Estimates, from a fitted model

For each compound: ML-estimated band gap [eV]; ML-estimated Young's modulus [gigapascals]; ML-estimated Debye characteristic temperature [K]; ML-estimated ΔH_f [eV/atom]
B₀.₉₆Al₀.₀₄As: 1.8 260 640 -0.15
Al₀.₁Bi₀.₉VO₄ (aluminum bismuth vanadium oxide): 2.6 90 320 -2.0
Cs2Y2CCl4: 1.6 41 200 -2.0
K₂Ca₈FeC₂Br₁₃: 2.4 32 200 -1.9
CaTb₂O₄ (calcium terbium oxide): 5.1 160 410 -3.7
Li0.8Na0.2MgSb: 1.1 58 300 -0.61
AgHgAsTe₀.₀₄S₂.₉₆: 1.9 35 170 -0.19
K₂AlGaTe₄ (potassium aluminum gallium telluride): 1.9 29 170 -0.9
KNb3(SO6)2: 3.4 79 360 -2.3
Yb₂S₀.₈Te₀.₂O₂: 2.8 120 310 -3.1
Al₁.₈₅Ag₀.₂₂Se₂.₇₈ (aluminum silver selenide): 2.9 50 250 -1.0
Mg₂Ge₀.₇P₀.₃: 0.8 110 490 -0.44
EuMg₂As₂ (europium magnesium arsenide): 1.2 90 310 -1.1
SrSbLiSe₃: 1.6 47 210 -1.2
Li0.57Zn0.43Ge1.9Ga0.1N3: 3.5 220 600 -0.45
Ti₀.₈₆Ge₀.₁₄O₂: 3.2 230 680 -3.1